These calculated values have been blurred a little, so none is exact.

The table lists the approximate r²SCAN migration barrier for 3D percolation for F diffusing interstitially in fluorite-type NiSi$_{2}$ as 1.10 eV.
With exchange and correlation described by approximate HSE, the transition level (3-/4-) below E$_{c}$ for the (Mg$_\text{Al}$ + V$_\text{La}$) complex in rhombohedral LaAlO$_{3}$ is about 4.3 eV.
The approximate HSE functional places the transition level (2+/0) above E$_{v}$ for F on O's site next to interstitial H in β-Ga2O3 (C2/m) at 4.37 eV.
System: the tin dioxide (101)/zirconium silicate (110) interface; functional: approximate r2SCAN+rVV10 with HSE06 band edges; ΔE$_{c}$ (film relative to the substrate): about -3.36 eV.
Question: For Cu in Ag at 700 K, what is the segregation free energy at grain boundaries (ΔF$_{seg}$) in approximate r²SCAN? Answer: about -0.1 eV.
